Rough figures, taken from calculations and perturbed at random

formula, symmetry, system, theory, remark, result
θ-alumina, -, "migration of the Sn interstitial, q = 0", approximate r²SCAN, -, migration barrier (along [0 1 0]) 0.5 eV
rutile germanium dioxide, -, "migration of the F_O–Vac_O pair, q = +1", approximate HSE06, -, migration barrier (in all three dimensions) 4.2 eV
bixbyite scandium oxide, -, "migration of the Ti interstitial, q = +2, unpaired electrons: 2", approximate r²SCAN, -, migration barrier (in all three dimensions) 1.67 eV
rhombohedral lithium tantalate, -, "migration of the Cl_O–Vac_O pair, q = +3", approximate HSE06, "The guest and the vacancy have formal charges of one sign, so they may repel, and be kept together only by the definition", migration barrier (within the (0 0 1) plane) 1.18 eV
ordered zinc-blende SiGe, -, "migration of the Ru interstitial, q = 0, unpaired electrons: 2", approximate r²SCAN, "The search reached its limit of time before it had tried every likely hop, so a lower path is likelier than usual", migration barrier (in all three dimensions) 0.62 eV
ZrN, Fm-3m, "C migration by the vacancy mechanism, rock-salt, on N's site, paired with a vacancy of N", approximate r²SCAN, -, migration barrier (in all three dimensions) 4.28 eV
fluorite-type calcium fluoride, -, "migration of the Ga interstitial, q = +1", approximate HSE06, -, migration barrier (in all three dimensions) 1.8 eV
W, Im-3m, "O migration by the interstitial mechanism, bcc", approximate r²SCAN, -, migration barrier (in all three dimensions) 0.22 eV